rhombohedral Ag2La3Ni7 (R-3m, No. 166) / ML-r²SCAN / least unscreened plasma energy over polarisations 2.3 eV
CuGeTe2 (I-42d) / ML-r²SCAN / least unscreened plasma energy over polarisations 2.3 eV